## NaFeVS3 (space group No. 11), missing S atom (Va_S), under the most favorable growth conditions for the defect
ML-r²SCAN+rVV10 with HSE06 band edges results
remark: further charges may be stable
formation energy with Fermi level in mid gap: 1.56 eV

## LuTaO4 (space group No. 167), Ta-on-Lu antisite (Ta_Lu), under the most favorable growth conditions for the defect
ML-r²SCAN with HSE06 band edges results
remark: further charges may be stable
formation energy with Fermi level in mid gap: -1.74 eV

## Mg2Ta2O5 (space group No. 2), Al at the Mg position (Al_Mg), under the most favorable growth conditions for the defect
ML-r²SCAN with HSE06 band edges results
remark: further charges may be stable
formation energy with Fermi level in mid gap: 1.00 eV

## CdGa2S4 (space group No. 5), P at the S position (P_S)
an ML model of the study of a defect (r²SCAN, against HSE06's band edges) results
remark: further charges may be stable
defect's formation energy in mid-gap, under the growth that favours it: 1.21 eV

## In2O3 (space group No. 206), Ga at the In position (Ga_In), under the most favorable growth conditions for the defect
ML-r²SCAN with HSE06 band edges results
remark: further charges may be stable
formation energy with Fermi level in mid gap: 0.39 eV

## Ni2CdGeTe2P2 (space group No. 5), missing P atom (v_P), under the most favorable growth conditions for the defect
ML-r²SCAN with HSE06 band edges results
remark: further charges may be stable
formation energy with Fermi level in mid gap: 1.47 eV

## FeGeSi30 (space group No. 1), N at an interstitial site (N_i)
an ML model of the study of a defect (r²SCAN, against HSE06's band edges) results
remark: further charges may be stable
defect's formation energy in mid-gap, under the growth that favours it: 2.67 eV

## Ba2Zr7O16 (space group No. 148), Gd at the Ba position (Gd_Ba), under the most favorable growth conditions for the defect
ML-r²SCAN with HSE06 band edges results
remark: further charges may be stable
formation energy with Fermi level in mid gap: -1.92 eV

## AsSeF (space group P21/m), interstitial Se, in the growth that favours it most
ML-r²SCAN+rVV10 with HSE06 band edges results
remark: further charges may be stable
formation energy with Fermi level in mid gap: 0.97 eV

## Ca3SiO5 (space group No. 186), Ag at an interstitial site (Ag_i)
an ML model of the study of a defect (r²SCAN, against HSE06's band edges) results
remark: further charges may be stable
defect's formation energy in mid-gap, under the growth that favours it: 3.32 eV

## SnO2 (space group No. 88), P at an interstitial site (P_i), under the most favorable growth conditions for the defect
ML-r²SCAN with HSE06 band edges results
remark: further charges may be stable
formation energy with Fermi level in mid gap: -0.85 eV

## ZnCdSe2 (space group No. 31), Ni at the Zn position (Ni_Zn), under the most favorable growth conditions for the defect
ML-r²SCAN+rVV10 with HSE06 band edges results
remark: further charges may be stable
formation energy with Fermi level in mid gap: 0.48 eV